Output of a DFT surrogate for real and hypothetical materials (not simulated directly).

When the junction between SiGe (90.625% Ge) and MgS grown on Ge(110) is calculated with ML-HSE06 + SOC (remark: this method failed a lab check), the E_v(first layer) - E_v(second layer) is 2.54 eV.

When InAs/In0.5Al0.4375Ga0.0625As on In0.375Al0.625As(001) is calculated with ML-HSE06 + SOC (remark: this method failed a lab check), the E_v(first layer) - E_v(second layer) is 0.40 eV.

When Hg0.1875Cd0.8125Se/InAs0.5P0.5 on InAs(001) is calculated with ML-HSE06 + SOC (remark: this method failed a lab check), the E_v(first layer) - E_v(second layer) is -0.46 eV.

When the junction between In0.375Ga0.625As0.125Sb0.875 and InP grown on Al0.75Ga0.25Sb(001) is calculated with ML-HSE06 + SOC (remark: this method failed a lab check), the E_v(first layer) - E_v(second layer) is 0.77 eV.

When the junction between AlAs and ZnSe grown on GaAs(001) is calculated with ML-HSE06 + SOC (remark: this method failed a lab check), the E_v(first layer) - E_v(second layer) is 0.46 eV.

When Hg0.0625Zn0.9375Te/GaAs0.1875Sb0.8125 on InP(001) is calculated with ML-HSE06 + SOC (remark: this method failed a lab check), the E_v(first layer) - E_v(second layer) is -0.55 eV.

When Zn0.9375Mg0.0625S0.0625Se0.9375/Al0.25Ga0.75As0.25Sb0.75 on AlSb(001) is calculated with ML-HSE06 + SOC (remark: this method failed a lab check), the E_v(first layer) - E_v(second layer) is -1.09 eV.

When the junction between InGaAs (43.75% In) and Al0.4375Ga0.5625As0.4375Sb0.5625 grown on AlP0.4375Sb0.5625(001) is calculated with ML-HSE06 + SOC (remark: this method failed a lab check), the E_v(first layer) - E_v(second layer) is -0.28 eV.

We ran ML-HSE06 + SOC on the junction between In0.6875Ga0.3125As0.3125P0.6875 and GaAsSb (93.75% Sb) grown on InP(001) (remark: this method failed a lab check) and found that its E_v(first layer) - E_v(second layer) is -1.00 eV.

When the junction between Ge and SiSn (6.25% Sn) grown on Si0.5Ge0.5(001) is calculated with ML-HSE06 + SOC (remark: this method failed a lab check), the E_v(first layer) - E_v(second layer) is 0.71 eV.

When the junction between InAsSb (18.75% Sb) and In0.4375Al0.5625As0.9375Sb0.0625 grown on GaSb(001) is calculated with ML-HSE06 + SOC (remark: this method failed a lab check), the E_v(first layer) - E_v(second layer) is 0.25 eV.

We ran ML-HSE06 + SOC on the junction between In0.25Ga0.75As0.4375P0.5625 and Al0.5Ga0.5P0.625Sb0.375 grown on Ge(110) (remark: this method failed a lab check) and found that its E_v(first layer) - E_v(second layer) is -0.30 eV.

When the junction between In0.625Ga0.375As0.8125P0.1875 and SiGe (12.5% Ge) grown on Si(001) is calculated with ML-HSE06 + SOC (remark: this method failed a lab check), the E_v(first layer) - E_v(second layer) is 0.51 eV.

We ran ML-HSE06 + SOC on GaAs0.1875Sb0.8125/MgS0.625Te0.375 on AlAs(001) (remark: this method failed a lab check) and found that its E_v(first layer) - E_v(second layer) is 1.74 eV.

When the junction between SiGe (9.375% Ge) and Si grown on Si0.25Ge0.75(001) is calculated with ML-HSE06 + SOC (remark: this method failed a lab check), the E_v(first layer) - E_v(second layer) is 0.04 eV.

We ran ML-HSE06 + SOC on In0.5Al0.375Ga0.125As/AlP on GaAs(001) (remark: this method failed a lab check) and found that its E_v(first layer) - E_v(second layer) is 0.87 eV.